CuAuZn6 (space group P-1); ML-r2SCAN; Pugh ratio (K/G): 2.65
Pt2TaC6 (space group P6/mmm); ML-r2SCAN; Pugh ratio (K/G): 2.14
GaAg24Au7O24 (space group P2_1); ML-r2SCAN; Pugh ratio (K/G): 6.10
Sr3La16ScAs4Se8 (space group P2/m); ML-r2SCAN+rVV10; Pugh ratio (K/G): 1.76
Ni6AlGe (space group P4/mmm); ML-r2SCAN; Pugh ratio (K/G): 2.08
Cu4Tc (space group P2_13); ML-r2SCAN; Pugh ratio (K/G): 3.39
PuAsO4 (space group P2_1/c); ML-r2SCAN; Pugh ratio (K/G): 2.23
LiCu2Zn2Al7 (space group P4/mmm); ML-r2SCAN; Pugh ratio (K/G): 2.11
Hf2Mo (space group I4/mmm); ML-r2SCAN; Pugh ratio (K/G): 2.73
Hf4Ti3In2Co2Ir3 (space group I4/m); ML-r2SCAN; Pugh ratio (K/G): 2.31
CrRu(BO3)2 (space group P-1); ML-r2SCAN+U; Pugh ratio (K/G): 2.07
Lu2Ge (space group P4/nmm); ML-r2SCAN; Pugh ratio (K/G): 1.47
MgTi3(SO4)6 (space group R3); ML-r2SCAN+U; Pugh ratio (K/G): 1.50
ZnMoRh2 (space group P4/mmm); ML-r2SCAN; Pugh ratio (K/G): 2.03
LiEuSb (space group Pnma); ML-r2SCAN; Pugh ratio (K/G): 1.30
Ni2ZrO4 (space group Pc); ML-r2SCAN+U; Pugh ratio (K/G): 2.37
Hf2Co2Al (space group P4/mbm); ML-r2SCAN; Pugh ratio (K/G): 2.22
YNi2Au3 (space group F-43m); ML-r2SCAN; Pugh ratio (K/G): 3.03
Mn4Al3GaBi4 (space group P3_121); ML-r2SCAN; Pugh ratio (K/G): 1.87
TaIrSi (space group Pnma); ML-r2SCAN; Pugh ratio (K/G): 2.02
Ta3ReIrC (space group P4mm); ML-r2SCAN; Pugh ratio (K/G): 2.38
TmIn3Al8P12 (space group P1); ML-r2SCAN; Pugh ratio (K/G): 2.04
KCr15S24 (space group P2); ML-r2SCAN; Pugh ratio (K/G): 1.58
SrCuZnBr6 (space group C2); ML-r2SCAN; Pugh ratio (K/G): 2.61